# Learned estimates of DFT results for materials that may not exist (not simulated directly)

We ran ML-r2SCAN with HSE06 band edges on ScNi<sub>5</sub>/β-Ga<sub>2</sub>O<sub>3</sub> (100) (remark: this method failed a lab check) and found that its electron barrier is 0.21 eV.